Surrogate-model predictions

We ran ML-predicted HSE06 on the -2 state of Te_N–V_N pair in orthorhombic Si2N2O and found that its migration barrier is 4.86 eV.